amorphous NbInAgS (atomic ratio Nb:In:Ag:S = 19:12:9:60) | ML-r²SCAN+rVV10 (remark: a learned potential made the glass) | formation energy: -0.61 eV per atom
amorphous Zn62Ti21W17 oxide | ML-r²SCAN+rVV10 (remark: a learned potential made the glass) | formation energy: -2.18 eV per atom
amorphous Ag26Te47Se21O6 | ML-r²SCAN+rVV10 (remark: a learned potential made the glass) | formation energy: -0.01 eV per atom
amorphous TiSbSe (atomic ratio Ti:Sb:Se = 25:7:68) | ML-r²SCAN+rVV10 (remark: a learned potential made the glass) | formation energy: -0.82 eV per atom
amorphous Hf–Si–O–N (27.2 at.% Hf, 11.1 at.% Si, 32.1 at.% O and 29.6 at.% N) | ML-r²SCAN+rVV10 (remark: a learned potential made the glass) | formation energy: -2.51 eV per atom
amorphous Si14.1P10.4Ta6.1O69.4 | ML-r²SCAN+rVV10 (remark: a learned potential made the glass) | formation energy: -2.72 eV per atom
amorphous TiYZr (atomic ratio Ti:Y:Zr = 59:30:11) | ML-DFT-r2SCAN (remark: a learned potential made the glass) | formation energy: 0.21 eV per atom
amorphous Sn88Ge7Sb5 oxide | ML-r²SCAN+rVV10 (remark: a learned potential made the glass) | formation energy: -1.71 eV per atom
amorphous Co74Nb26 | ML-DFT-r2SCAN (remark: a learned potential made the glass) | formation energy: 0.08 eV per atom
amorphous GeAsSe (atomic ratio Ge:As:Se = 36:37:27) | ML-r²SCAN+rVV10 (remark: a learned potential made the glass) | formation energy: 0.00 eV per atom
amorphous Al58As42 oxide | ML-r²SCAN+rVV10 (remark: a learned potential made the glass) | formation energy: -2.47 eV per atom
amorphous In21.7Zn8.8Ga7.9B3.3O58.2 | ML-r²SCAN+rVV10 (remark: a learned potential made the glass) | formation energy: -1.84 eV per atom
amorphous Si23.6Al8Zn4.7O63.8 | ML-r²SCAN+rVV10 (remark: a learned potential made the glass) | formation energy: -2.86 eV per atom
amorphous Si–Y–Hf–O–N (28.4 at.% Si, 5.8 at.% Y, 4.7 at.% Hf, 33.6 at.% O and 27.5 at.% N) | ML-r²SCAN+rVV10 (remark: a learned potential made the glass) | formation energy: -2.26 eV per atom
amorphous Ti24.4Mg6.2Y5.8O63.6 | ML-r²SCAN+rVV10 (remark: a learned potential made the glass) | formation energy: -3.39 eV per atom
amorphous AsTeS (atomic ratio As:Te:S = 57:25:18) | ML-r²SCAN+rVV10 (remark: a learned potential made the glass) | formation energy: 0.07 eV per atom
amorphous SiN:H (56 at.% Si, 15 at.% N and 29 at.% H, ρ = 2.563 g/cm³) | ML-r²SCAN+rVV10 (remark: a learned potential made the glass) | formation energy: -0.05 eV per atom
amorphous NiCoB (atomic ratio Ni:Co:B = 32:30:38) | ML-DFT-r2SCAN (remark: a learned potential made the glass) | formation energy: -0.08 eV per atom
amorphous Cu82Nb18 oxide | ML-r²SCAN+rVV10 (remark: a learned potential made the glass) | formation energy: -1.59 eV per atom
amorphous Mg14.1Si12.5Hf11.4O62 | ML-r²SCAN+rVV10 (remark: a learned potential made the glass) | formation energy: -3.23 eV per atom
amorphous Sn58Hf42 oxide | ML-r²SCAN+rVV10 (remark: a learned potential made the glass) | formation energy: -2.55 eV per atom
amorphous Nb20.4Ge9.6O70.1 | ML-r²SCAN+rVV10 (remark: a learned potential made the glass) | formation energy: -2.50 eV per atom
amorphous InSbTe (atomic ratio In:Sb:Te = 17:22:61) | ML-r²SCAN+rVV10 (remark: a learned potential made the glass) | formation energy: -0.13 eV per atom
amorphous GeAsTeS (atomic ratio Ge:As:Te:S = 18:32:12:38) | ML-r²SCAN+rVV10 (remark: a learned potential made the glass) | formation energy: -0.08 eV per atom